Machine-learning estimates, not calculations

## CuAu-I ordered In0.5Ga0.5As (No. 115), Sn replacing In next to O replacing As (Sn_In–O_As), ordered alloy
ML-HSE06 results
binding energy (positive if they attract) (Fermi level at the valence band's top): -0.38 eV

## zinc-blende GaSb (No. 216), Mg replacing Ga next to Be replacing Ga (Mg_Ga–Be_Ga)
ML-estimated HSE06 results
binding energy (positive if they attract) (Fermi level at the valence band's top): -0.21 eV

## diamond cubic Si (No. 227), Ni interstitial next to a substitutional Pd dopant (Ni_i–Pd_Si)
ML-estimated HSE06 results
binding energy (positive if they attract) (Fermi level at the conduction band's bottom): 0.53 eV

## monoclinic HfO2 (P21/c), P on O's site next to W on Hf's site
surrogate HSE06 results
binding energy (positive if they attract) (P_O(+5) + W_Hf(+2) → P_O–W_Hf(+7)): -1.43 eV

## wurtzite AlN (No. 186), N interstitial next to Na replacing Al (N_i–Na_Al)
estimated HSE06 results
binding energy (positive if they attract) (between neutral defects): 3.25 eV

## InGaZnO4 (No. 10), vanadium interstitial next to Si replacing Zn, ordered alloy
estimated HSE06 results
binding energy (positive if they attract) (Si_Zn(+2) + vanadium_i(+2) → Si_Zn–vanadium_i(+4)): -1.13 eV

## 4H-SiC, Ru replacing C next to B replacing C (Ru_C–B_C)
ML-HSE06 results
binding energy (positive if they attract) (B_C(-1) + Ru_C(+2) → B_C–Ru_C(+1)): 1.21 eV

## CaF2 (Fm-3m), B on Ca's site next to C on F's site
surrogate HSE06 results
binding energy (positive if they attract) (B_Ca(+1) + C_F(-2) → B_Ca–C_F(-1)): 3.88 eV

## zinc-blende Si0.5Ge0.5, Be replacing Si next to Al replacing Ge (Be_Si–Al_Ge), ordered alloy
ML-predicted HSE06 results
binding energy (positive if they attract) (Fermi level at mid-gap): -1.05 eV

## zinc-blende GaAs, Ga interstitial next to C replacing As (Ga_i–C_As)
ML-HSE06 results
binding energy (positive if they attract) (Fermi level at the valence band's top): 1.21 eV

## cubic In2O3, N interstitial next to Al replacing In (N_i–Al_In)
estimated HSE06 results
binding energy (positive if they attract) (Al_In(0) + N_i(+1) → Al_In–N_i(+1)): 0.7 eV

## wurtzite GaN, H interstitial next to the Be interstitial (H_i–Be_i)
surrogate HSE06 results
binding energy (positive if they attract) (between neutral defects): 2.79 eV

## ordered Hf0.5Zr0.5O2 (No. 7), Cr interstitial next to I replacing O (Cr_i–I_O), ordered alloy
surrogate HSE06 results
binding energy (positive if they attract) (I_O(+1) + Cr_i(-1) → I_O–Cr_i(0)): 0.75 eV

## bixbyite Y2O3, Ta replacing Y next to La replacing Y (Ta_Y–La_Y)
estimated HSE06 results
binding energy (positive if they attract) (La_Y(0) + Ta_Y(-1) → La_Y–Ta_Y(-1)): 0.27 eV

## tetragonal SrTiO3, Mo replacing Sr next to Ag replacing Sr (Mo_Sr–Ag_Sr)
estimated HSE06 results
binding energy (positive if they attract) (Ag_Sr(-1) + Mo_Sr(-1) → Ag_Sr–Mo_Sr(-2)): 0.04 eV

## alpha-Al2O3, P replacing Al next to Be replacing Al (P_Al–Be_Al)
ML-estimated HSE06 results
binding energy (positive if they attract) (Be_Al(-1) + P_Al(-2) → Be_Al–P_Al(-3)): -0.36 eV

## beta-Ga2O3 (No. 12), F interstitial next to In replacing Ga (F_i–In_Ga)
ML-estimated HSE06 results
binding energy (positive if they attract) (In_Ga(0) + F_i(-1) → In_Ga–F_i(-1)): 0.25 eV

## rutile SnO2 (No. 136), Sr replacing Sn next to Nb replacing Sn (Sr_Sn–Nb_Sn)
surrogate HSE06 results
binding energy (positive if they attract) (Nb_Sn(+1) + Sr_Sn(-1) → Nb_Sn–Sr_Sn(0)): 1.04 eV

## zinc-blende InP (F-43m), Cl on P's site next to Hf on In's site
ML-predicted HSE06 results
binding energy (positive if they attract) (Cl_P(+2) + Hf_In(+1) → Cl_P–Hf_In(+3)): -0.71 eV

## low quartz (SiO2), Zr replacing Si next to Ba replacing Si (Zr_Si–Ba_Si)
estimated HSE06 results
binding energy (positive if they attract) (Ba_Si(-1) + Zr_Si(0) → Ba_Si–Zr_Si(-1)): 0.63 eV

## ZrSiO4 (No. 141), B replacing Si next to Al replacing Si (B_Si–Al_Si)
ML-HSE06 results
binding energy (positive if they attract) (Fermi level at the valence band's top): 0.84 eV

## ceria (CeO2) (No. 225), missing O atom next to Sb replacing Ce (v_O–Sb_Ce)
ML-predicted HSE06 results
binding energy (positive if they attract) (Sb_Ce(-1) + v_O(+1) → Sb_Ce–v_O(0)): 0.84 eV

## diamond-cubic Ge, K interstitial next to the Cl interstitial (K_i–Cl_i)
estimated HSE06 results
binding energy (positive if they attract) (between neutral defects): 0.41 eV

## 2H-WSe2, C interstitial next to Te replacing Se (C_i–Te_Se)
ML-predicted HSE06 results
binding energy (positive if they attract) (Fermi level at mid-gap): 0.12 eV

## HfSiO4 (I41/amd), Fe on Hf's site next to Mg on Si's site
surrogate HSE06 results
binding energy (positive if they attract) (Fe_Hf(0) + Mg_Si(-1) → Fe_Hf–Mg_Si(-1)): 1.07 eV

## monoclinic ZrO2 (P21/c), Sb on Zr's site next to Ta on Zr's site
ML-HSE06 results
binding energy (positive if they attract) (Sb_Zr(-1) + Ta_Zr(0) → Sb_Zr–Ta_Zr(-1)): 0.1 eV

## MgO (Fm-3m), Al on Mg's site next to interstitial C
ML-HSE06 results
binding energy (positive if they attract) (Al_Mg(+1) + C_i(0) → Al_Mg–C_i(+1)): 0.43 eV

## anatase (TiO2), missing Ti atom next to Ag replacing Ti (v_Ti–Ag_Ti)
ML-predicted HSE06 results
binding energy (positive if they attract) (Ag_Ti(+1) + v_Ti(0) → Ag_Ti–v_Ti(+1)): 1.07 eV

## beta-Si3N4, Ca replacing Si next to C replacing N (Ca_Si–C_N)
ML-HSE06 results
binding energy (positive if they attract) (between neutral defects): 1.59 eV

## 3C-GaP, Zn replacing Ga next to Si replacing P (Zn_Ga–Si_P)
ML-predicted HSE06 results
binding energy (positive if they attract) (Si_P(-1) + Zn_Ga(-1) + 2 h⁺ → Si_P–Zn_Ga(0)): 0.17 eV

## zinc-blende BN, Li interstitial next to a missing B atom (Li_i–v_B)
ML-estimated HSE06 results
binding energy (positive if they attract) (v_B(-3) + Li_i(+1) → v_B–Li_i(-2)): 5.55 eV

## 2H-WS2, Ge replacing W next to Al replacing W (Ge_W–Al_W)
ML-estimated HSE06 results
binding energy (positive if they attract) (between neutral defects): 0.09 eV